La2LuTa2NbO12 (C2/c), (11-1) surface, from the bulk band edges
functional: ML-r2SCAN meta-GGA
IP: 6.6 eV

Ag3HgP4S4Zn2 (Fdd2), zinc interstitial (Zn_i)
functional: ML-r2SCAN+rVV10 with HSE06 band edges
remark: further charges may be stable
(+/0) thermodynamic transition level above the valence band edge: 0.9 eV

O5ReTm2 (130) (I4/m)
functional: ML-r2SCAN meta-GGA
γ_surf: 1.2 J/m²

MgHfBr6 (P2/c)
functional: ML-r2SCAN+D4
estimated band gap Eg: 3.4 eV

Hg2Na2O6Po (C2/m)
functional: ML-r2SCAN meta-GGA
heat of formation: -1.0 eV per atom

Ca2O4Zr (Pbca)
functional: ML-HSE06 hybrid DFT
optical permittivity ε_opt: 3.6

PuMgZn2SbO9 (Pm)
functional: ML-r2SCAN meta-GGA
optical permittivity ε_opt: 5.2

amorphous Ge39Ga8Te53
functional: ML-r2SCAN with HSE06's shift
remark: a learned potential made the glass; this method failed a lab check
estimated Tauc optical gap: 0.4 eV